Learned estimates of DFT results for real and hypothetical materials

We ran ML-DFT (r2SCAN) on a MoB/CdSe(10-10) stack and found that its interfacial energy is 1.8 J/m2.

When Pd5B2 on InP(110) is calculated with ML-DFT (r2SCAN), the interfacial energy is 0.4 J/m2.